Nd₃SbO₇ (Cmcm), (013) face / ML-r2SCAN (remark: 4f levels left out) / ionisation energy 5.85 eV
BaGe(PO₄)F₂ (P2₁/c), (001) face / ML-r2SCAN+U / ionisation energy 6.52 eV
potassium chloride KCl₅ (P1̄), (101̄) face / ML-r2SCAN+rVV10 / ionisation energy 6.84 eV
sodium hexachloroniobate(V) (I4̄), (100) face / ML-r2SCAN+rVV10 / ionisation energy 7.94 eV
Zn2Ti3O8 (R-3m), (0001) surface / ML-r2SCAN / ionisation energy 6.69 eV
Be₄TeO₃ (R3m), (112̄0) face / ML-r2SCAN / ionisation energy 4.83 eV
calcium magnesium iridium oxide Ca₃MgIrO₆ (R3̄c), (112̄0) face / ML-r2SCAN / ionisation energy 2.90 eV
LuSc₃(BO₃)₄ (P1̄), (001) face / ML-r2SCAN / ionisation energy 6.88 eV
strontium palladium oxide Sr₂Pd₃O₈ (C2/m), (001) face / ML-r2SCAN+U / ionisation energy 3.98 eV
calcium tungsten oxide Ca₂WO₄ (C2/c), (011) face / ML-r2SCAN+U / ionisation energy 2.89 eV
AgLa₂TaTe₂O₁₀ (P1̄), (001) face / ML-r2SCAN / ionisation energy 5.35 eV
zinc selenate (F4̄3m), (110) face / ML-r2SCAN+rVV10 / ionisation energy 8.41 eV
dibarium germanate (I4/mmm), (001) face / ML-r2SCAN / ionisation energy 3.15 eV
potassium rhenium oxide K₅ReO₆ (R3̄m), (101̄4) face / ML-r2SCAN / ionisation energy 3.19 eV
indium tin telluride In₄SnTe₇ (Pmn2₁), (120) face / ML-r2SCAN+rVV10 / ionisation energy 5.31 eV
magnesium calcium sulfide MgCa₂₆S₂₇ (F4̄3m), (110) face / ML-r2SCAN / ionisation energy 5.10 eV
rubidium silver oxide RbAgO (I4/mmm), (110) face / ML-r2SCAN+rVV10 / ionisation energy 3.39 eV
Ag₂CdGeS₄ (I4̄2m), (001) face / ML-r2SCAN / ionisation energy 5.38 eV
K2PbO2 (Pbcn), (100) surface / ML-r2SCAN+rVV10 / ionisation energy 3.79 eV
Ag2MnSnSe4 (Pmn21), (010) surface / ML-r2SCAN / ionisation energy 5.44 eV
C₂₂H₁₂Br₂N₂O₂ (Pc), (010) face / ML-r2SCAN+rVV10 / ionisation energy 5.38 eV
sodium tin nitride NaSn₂N₃ (Cmc2₁), (110) face / ML-r2SCAN / ionisation energy 4.78 eV
silver rhodium selenide AgRhSe₂ (P2₁/m), (100) face / ML-r2SCAN / ionisation energy 5.36 eV
Ba₃SnSi₂O₈ (C2), (201̄) face / ML-r2SCAN / ionisation energy 4.28 eV